Surrogate-model predictions

{"formula": "Fm-3m ErAs(100) on Cmcm ZrSi2(010)", "xc": "surrogate r2SCAN+rVV10", "work of separation per unit area [J/m^2]": 2.05}
{"formula": "R-3 CaPtF6(01-12) on Pnma InSbS3(001)", "xc": "surrogate r2SCAN+rVV10", "work of separation per unit area [J/m^2]": 0.23}
{"formula": "I4/mmm La2BiO2(101) on Pm-3m TiRu(111)", "xc": "surrogate r2SCAN+rVV10", "work of separation per unit area [J/m^2]": 2.59}
{"formula": "P4/mmm CuAu(001) on I-42d CdSnAs2(110)", "xc": "surrogate r2SCAN+rVV10", "remark": "this method failed a lab check: work of separation", "work of separation per unit area [J/m^2]": 1.98}